amorphous In72Mg14Sn14 oxide
functional: ML-r2SCAN+rVV10
remark: a learned potential made the glass
formation energy: -1.90 eV/atom

amorphous Pb47W28Si15Y10 oxide
functional: ML-r2SCAN+rVV10
remark: a learned potential made the glass
formation energy: -2.28 eV/atom

a-Ge$_{0.37}$Se$_{0.28}$Te$_{0.26}$Sn$_{0.09}$
functional: ML-r2SCAN+rVV10
remark: a learned potential made the glass
formation energy: -0.09 eV/atom

amorphous Si28C43H23O6 at 2.225 g/cm³
functional: ML-r2SCAN+rVV10
remark: a learned potential made the glass
formation energy: -0.11 eV/atom

a-Si$_{0.7}$La$_{0.22}$Ca$_{0.08}$O$_{1.81}$
functional: ML-r2SCAN+rVV10
remark: a learned potential made the glass
formation energy: -3.20 eV/atom

amorphous Ta64Al20Ca16 oxide
functional: ML-r2SCAN+rVV10
remark: a learned potential made the glass
formation energy: -3.13 eV/atom

a-Hf$_{0.55}$N$_{0.45}$
functional: ML-r2SCAN
remark: a learned potential made the glass
formation energy: -1.44 eV/atom

amorphous Ti85Hf9Ta6 oxide
functional: ML-r2SCAN+rVV10
remark: a learned potential made the glass
formation energy: -3.33 eV/atom

a-Sn$_{0.47}$Zn$_{0.31}$Al$_{0.22}$O$_{1.58}$
functional: ML-r2SCAN+rVV10
remark: a learned potential made the glass
formation energy: -2.02 eV/atom

La$_{0.53}$B$_{0.32}$Hf$_{0.09}$Fe$_{0.06}$ amorphous alloy
functional: ML-r2SCAN
remark: a learned potential made the glass
formation energy: -0.06 eV/atom

a-Te$_{0.57}$Ge$_{0.3}$Si$_{0.13}$
functional: ML-r2SCAN+rVV10
remark: a learned potential made the glass
formation energy: 0.04 eV/atom

amorphous Ta51Co40Al9 oxide
functional: ML-r2SCAN+rVV10
remark: a learned potential made the glass
formation energy: -2.70 eV/atom

a-N$_{0.71}$B$_{0.23}$Ti$_{0.06}$
functional: ML-r2SCAN
remark: a learned potential made the glass
formation energy: -0.79 eV/atom

amorphous phosphorus lithium silicon oxynitride (P$_{0.75}$Li$_{0.16}$Si$_{0.09}$O$_{1.067}$N$_{0.712}$)
functional: ML-r2SCAN+rVV10
remark: a learned potential made the glass
formation energy: -1.76 eV/atom

amorphous Zr65H35
functional: ML-r2SCAN
remark: a learned potential made the glass
formation energy: -0.37 eV/atom

amorphous Nb57Zr39Ta4 oxide
functional: ML-r2SCAN+rVV10
remark: a learned potential made the glass
formation energy: -3.15 eV/atom

a-Co$_{0.6}$W$_{0.37}$H$_{0.03}$ (density 2.889 g/cm³)
functional: ML-r2SCAN+rVV10
remark: a learned potential made the glass
formation energy: 0.46 eV/atom

amorphous Al32.92Zr6.5Hf3.03Y0.87O30.61N26.08
functional: ML-r2SCAN+rVV10
remark: a learned potential made the glass
formation energy: -2.40 eV/atom

amorphous silicon aluminum oxynitride (Si$_{0.74}$Al$_{0.26}$O$_{0.51}$N$_{0.907}$)
functional: ML-r2SCAN+rVV10
remark: a learned potential made the glass
formation energy: -1.74 eV/atom

a-Te$_{0.74}$Zr$_{0.26}$
functional: ML-r2SCAN+rVV10
remark: a learned potential made the glass
formation energy: -0.44 eV/atom

a-Hf$_{0.59}$Si$_{0.37}$Al$_{0.04}$O$_{1.98}$
functional: ML-r2SCAN+rVV10
remark: a learned potential made the glass
formation energy: -3.39 eV/atom

a-Zr$_{0.46}$Ti$_{0.35}$Se$_{0.19}$
functional: ML-r2SCAN+rVV10
remark: a learned potential made the glass
formation energy: -0.49 eV/atom

a-Te$_{0.85}$Pb$_{0.15}$O$_{x}$
functional: ML-r2SCAN+rVV10
remark: a learned potential made the glass
formation energy: -1.12 eV/atom

a-Al$_{0.78}$Ta$_{0.22}$O$_{x}$
functional: ML-r2SCAN+rVV10
remark: a learned potential made the glass
formation energy: -3.17 eV/atom